Surrogate-model predictions

[ML-predicted HSE06] baddeleyite-type HfO2, Sn_Hf-C_i associate: binding energy of the complex (positive means attraction) for (Sn_Hf–C_i)•• from Sn_Hf× + C_i•• = 0.57 eV
[ML-estimated HSE06] monoclinic ZrO2 (P21/c), Si on O's site next to interstitial H: binding energy of the complex (positive means attraction) for (Si_O–H_i)••• from Si_O•• + H_i• = 0.87 eV
[ML-predicted HSE06] Si-I, Au_Si-N_i associate: binding energy of the complex (positive means attraction) for (Au_Si–N_i)′ from Au_Si′ + N_i× = 1.41 eV
[ML-estimated HSE06] 4H-SiC, P_Si-Cu_i associate: binding energy of the complex (positive means attraction) for (P_Si–Cu_i)× from P_Si• + Cu_i′ = 0.84 eV
[ML-predicted HSE06] hexagonal La2O3 (P-3m1), Al_La-Mn_La associate: binding energy of the complex (positive means attraction) for (Al_La–Mn_La)• from Al_La× + Mn_La• = 0.28 eV
[estimated HSE06] ordered Hf0.5Zr0.5O2 (Pc), As_Hf-Sc_Hf associate, an ordered alloy: binding energy of the complex (positive means attraction) for (As_Hf–Sc_Hf)′′ from As_Hf′ + Sc_Hf′ = 0 eV
[estimated HSE06] anatase (TiO2), C_Ti-H_i associate: binding energy of the complex (positive means attraction) for (C_Ti–H_i)• from C_Ti× + H_i• = 0.89 eV
[ML-estimated HSE06] beta-Ga2O3, Ti_Ga-Li_i associate: binding energy of the complex (positive means attraction) for (Ti_Ga–Li_i)•• from Ti_Ga• + Li_i• = -0.38 eV
[ML-predicted HSE06] ZB GaAs, Ta_Ga-Zn_Ga associate: binding energy of the complex (positive means attraction) for EF = Ev + Eg/2 = 0.53 eV
[estimated HSE06] tetragonal rutile SnO2, Fe_Sn-Si_Sn associate: binding energy of the complex (positive means attraction) for (Fe_Sn–Si_Sn)•• from Fe_Sn• + Si_Sn• = 0.24 eV
[ML-HSE06] beta-Si3N4, Zr_Si-Mn_i associate: binding energy of the complex (positive means attraction) for (Zr_Si–Mn_i)′ from Zr_Si′ + Mn_i× = 1.05 eV
[ML-predicted HSE06] 3C-GaP, S_P-Sn_Ga associate: binding energy of the complex (positive means attraction) for n-type limit, EF = Ec = 0.32 eV